Estimates, from a fitted model

The room-temperature ML-estimated highest zone-centre phonon frequency of BaCO₂ is 1545 cm^-1.
CrGe₀.₂₅Ba₀.₇₅Te₃ (ML-estimated thermal conductivity k: 0.348 W m⁻¹ K⁻¹)
Keep in mind that the ML-estimated formation enthalpy of SrAlGeO₄F is -3.07 eV/atom.
NdBiSSeO has an ML-estimated Debye temperature of 206 kelvin at room temperature.
LiGa4Ni (I4/mcm) has an ML-estimated lattice parameter of 6.96 ångströms.
Q: What is the ML-estimated Debye temperature θ_D of BaCeGe₄N₇?
A: 450 K.
Input parameters for Rb₃Bi₂ [C2/c, no. 15]: ML-estimated melting point T_m = 760 kelvins
ML-estimated band-gap energy (Si₀.₀₆Ag₇As₀.₉₄S₆): 1.01 eV
Al₄Si₃, ML-estimated energy gap: 1.61 eV (RT)
In addition, the ML-estimated optical dielectric constant of Gd₂Fe₂W₃O₁₁ is 5.8.
The ML-estimated static dielectric constant ε(0) of Na₂GePHO₅ is close to 6.6.
MoRe₀.₀₁Se₁.₉₉ (P6₃/mmc, no. 194) has an ML-estimated direct gap E_g^d that is 1.35 electron-volts.
Reminder to self: ML-estimated heat of formation of Ba₂BeN₂ = -0.84 eV/atom.
In the case of K₁.₂₅In₀.₁Bi₇.₁₅Pb₃.₅Se₁₅, the room-temperature ML-estimated band gap is 0.50 electronvolts.
pretty sure the ML-estimated band gap of KZn₄Co₅S₁₂ is 1.0 eV
Take the ML-estimated E_g of BaHf₀.₇Ti₀.₃Se₃ to be 0.07 eV.